# A fitted model's guesses for real and hypothetical materials

compound	symmetry	system	method	remark	result
MgBeSi2As4	I-4	(100) surface	ML-r2SCAN+rVV10	-	specific surface energy 0.97 J m-2
hexagonal La₃AgSiS₇	P6₃	neutral vacant S site (VS), in the sulfur-rich limit	ML-r2SCAN+rVV10	-	defect formation energy 2.89 eV
tetragonal ThPt₂Pd₂N	I4/mmm	neutral vacant N site (VN), in the nitrogen-rich limit	ML-DFT (PBEsol)	-	defect formation energy 0.75 eV
GaN/a-La₀.₆Y₀.₄O₁.₅ interface	-	-	ML-r2SCAN with hybrid band edges	a learned potential made the glass; this method failed a lab check	conduction-band offset (La₀.₆Y₀.₄O₁.₅ minus GaN) 1.61 eV
tetragonal ZrZn₈Ge₃Si₄P₁₆	I4̄	-	ML-r2SCAN meta-GGA	-	estimated bandgap 1.25 eV
orthorhombic HoCoGe₂	Cmcm	-	ML-r2SCAN meta-GGA	4f levels left out	estimated bandgap 0.00 eV
Cr₃Ge/CdTe(001)	-	-	ML-r2SCAN with HSE06 band edges	this method failed a lab check	ΦBn 0.46 eV
a-As₄₇Se₅₃	-	-	ML-r2SCAN+rVV10	a learned potential made the glass	gravimetric density 4.44 g/cc
fcc gold	-	dilute solid solution of copper	ML-r2SCAN meta-GGA	-	dissolution energy from the elemental solute 0.02 eV
Tl2GeF6	P-3m1	-	ML-HSE06 hybrid DFT	-	estimated bandgap 6.10 eV
triclinic BaS₉	P1	(1 2̄ 0)-oriented surface	ML-r2SCAN meta-GGA	-	specific surface energy 0.14 J m-2
a-Nb₀.₇₇Si₀.₁₇Ti₀.₀₆O₂.₃₈₅	-	-	ML-r2SCAN+rVV10	a learned potential made the glass	gravimetric density 3.82 g/cc
a-Zr₀.₂₉Bi₀.₂₅Ta₀.₂₄Ti₀.₂₂O₁.₉₉₅	-	-	ML-r2SCAN with HSE06's shift	a learned potential made the glass; this method failed a lab check	estimated Tauc optical gap 4.04 eV
tetragonal Y₂Co₄Sb₃P₃Ru₄	P4/nmm	-	ML-r2SCAN meta-GGA	-	plasma frequency ωp 2.86 eV
Cd gate on a-HfO₂	-	-	ML-r2SCAN meta-GGA	a learned potential made the glass; this method failed a lab check	metal gate effective work function 3.83 eV
cubic Rh₂ZnGa	Fm3̄m	-	ML-r2SCAN meta-GGA	-	shear modulus 97 GPa
cubic silver	Fm3̄m	dilute solid solution of cerium	ML-r2SCAN meta-GGA	-	dissolution energy from the elemental solute 0.12 eV
C24H28F10N2O6	P-1	-	ML-r2SCAN+rVV10	-	conduction-band effective mass 8.5 m_0
tetragonal ScMnAsO	P4/nmm	-	ML-HSE06, on the structure from r2SCAN+U	-	high-frequency dielectric constant 10.0
Nb(110)/HgPo(110) stack	-	-	ML-r2SCAN+rVV10	this method failed a lab check	ideal work of separation (W_sep) 2.67 J m-2
a-Si₀.₈Sc₀.₂OxNy (N/(N+O) = 0.09)	-	-	ML-r2SCAN meta-GGA	a learned potential made the glass	estimated bandgap energy with band tails included 3.72 eV
Na(110) coating on C(111) (diamond structure)	-	-	ML-r2SCAN+rVV10 with HSE06 band edges	-	ΦBn 3.50 eV
largely disordered AgRh gate on a-HfSiO₄	-	-	ML-r2SCAN meta-GGA	a learned potential made the glass; this method failed a lab check	metal gate effective work function 4.65 eV
amorphous Si73Al27 oxynitride with 8% N	-	-	ML-r2SCAN+rVV10	a learned potential made the glass	elastic modulus (E) 90 GPa